{"compound": "Cr4TlPaRa3O13", "space_group": "R-3m, rhombohedral", "method": "ML-HSE06", "estimated bandgap energy [eV]": 3.04}
{"compound": "Sr3SO2", "space_group": "P4/m", "method": "ML-DD-r2SCANH", "estimated bandgap energy [eV]": 4.85}
{"compound": "NbBiO4", "space_group": "Pnna, orthorhombic", "method": "ML-DD-r2SCANH with spin-orbit coupling", "estimated bandgap energy [eV]": 4.62}
{"compound": "MoTaRa2O6", "space_group": "Fm-3m, cubic", "method": "ML-HSE06", "estimated bandgap energy [eV]": 2.07}
{"compound": "LaTiVO6", "space_group": "P3", "method": "ML-HSE06", "estimated bandgap energy [eV]": 4.07}
{"compound": "Ce2Br4ClF3", "space_group": "P-1, triclinic", "method": "ML-HSE06", "estimated bandgap energy [eV]": 1.54}
{"compound": "Mo6P8H6RuNO39", "space_group": "P-1, triclinic", "method": "ML-HSE06", "estimated bandgap energy [eV]": 1.86}
{"compound": "Ca3Rb3IO8", "space_group": "R-3m, rhombohedral", "method": "ML-HSE06", "estimated bandgap energy [eV]": 3.23}
{"compound": "InNa5F8", "space_group": "I-4, tetragonal", "method": "ML-HSE06", "estimated bandgap energy [eV]": 7.04}
{"compound": "Ta2CAs2", "space_group": "P-6m2, hexagonal", "method": "ML-HSE06", "estimated bandgap energy [eV]": 0.00}
{"compound": "Sr15PdO32", "space_group": "I4/mmm, tetragonal", "method": "ML-HSE06", "estimated bandgap energy [eV]": 2.55}
{"compound": "Nb2AgO6", "space_group": "C2/m, monoclinic", "method": "ML-HSE06", "estimated bandgap energy [eV]": 1.57}
{"compound": "K2V4O13Pt", "space_group": "P1, triclinic", "method": "ML-HSEsol", "estimated bandgap energy [eV]": 2.68}
{"compound": "VW2MnB4", "space_group": "Pmmm", "method": "ML-HSE06", "estimated bandgap energy [eV]": 0.00}
{"compound": "WCd2Cr3Tl4O16", "space_group": "P-1, triclinic", "method": "ML-HSE06", "estimated bandgap energy [eV]": 3.43}
{"compound": "CsAsTe", "space_group": "Pca21", "method": "ML-HSE06", "estimated bandgap energy [eV]": 1.60}